# Output of a DFT surrogate for real and hypothetical materials (not simulated directly)

Au4Ir3BiNb2Mn4Ba2 (Cm) | ML-r2SCAN meta-GGA | least unscreened plasma energy over polarisations: 1.19 eV
Zr5C3As2 (R-3m) | ML-r2SCAN meta-GGA | least unscreened plasma energy over polarisations: 2.20 eV
SmCoGa (Pnma) | ML-r2SCAN meta-GGA | least unscreened plasma energy over polarisations: 1.76 eV
ZnLaHf2C (P4/mmm) | ML-r2SCAN meta-GGA | least unscreened plasma energy over polarisations: 3.12 eV
Y3RhFe2Al2Sn (Cm) | ML-r2SCAN meta-GGA | least unscreened plasma energy over polarisations: 1.70 eV
HfCa5 (P4/mmm) | ML-r2SCAN meta-GGA | least unscreened plasma energy over polarisations: 2.06 eV
AlZnGa2Ag13Au4 (Immm) | ML-r2SCAN meta-GGA | least unscreened plasma energy over polarisations: 5.69 eV
La4NSe2S (P2/m) | ML-r2SCAN meta-GGA | least unscreened plasma energy over polarisations: 2.33 eV
Ga5NbTi2 (I4/mmm) | ML-r2SCAN meta-GGA | least unscreened plasma energy over polarisations: 3.76 eV
TaRuSb (P4/nmm) | ML-r2SCAN meta-GGA | least unscreened plasma energy over polarisations: 1.74 eV
Os5Re5Ta2 (Immm) | ML-r2SCAN meta-GGA | least unscreened plasma energy over polarisations: 3.57 eV
IrRhScSi2 (I-4m2) | ML-r2SCAN meta-GGA | least unscreened plasma energy over polarisations: 4.01 eV
V5Ge3N (P63/mcm) | ML-r2SCAN meta-GGA | least unscreened plasma energy over polarisations: 1.92 eV
Al2GaAgSr (Imm2) | ML-r2SCAN meta-GGA | least unscreened plasma energy over polarisations: 5.07 eV
Y2CaSi2 (I4/mmm) | ML-r2SCAN meta-GGA | least unscreened plasma energy over polarisations: 1.66 eV
Ti8Si3Ni2P2 (Pmmm) | ML-r2SCAN meta-GGA | least unscreened plasma energy over polarisations: 1.66 eV
SnCoYCa2 (P6mm) | ML-r2SCAN meta-GGA | least unscreened plasma energy over polarisations: 1.35 eV
Ca2Rh4InGa3 (P-4m2) | ML-r2SCAN meta-GGA | least unscreened plasma energy over polarisations: 2.94 eV
Tl2GeRu (P4/mmm) | ML-r2SCAN meta-GGA | least unscreened plasma energy over polarisations: 3.88 eV
Sr8Cu3AgSn2 (R3c) | ML-r2SCAN meta-GGA | least unscreened plasma energy over polarisations: 1.38 eV
Cu3Pu8 (C2/m) | ML-r2SCAN meta-GGA | least unscreened plasma energy over polarisations: 1.31 eV
Cu3AuLa2Ge4 (P-1) | ML-r2SCAN meta-GGA | least unscreened plasma energy over polarisations: 3.54 eV
SnGaNi2La (P4/nmm) | ML-r2SCAN meta-GGA | least unscreened plasma energy over polarisations: 3.18 eV
Cu2In7Mn4Ca21 (R3) | ML-r2SCAN meta-GGA | least unscreened plasma energy over polarisations: 1.26 eV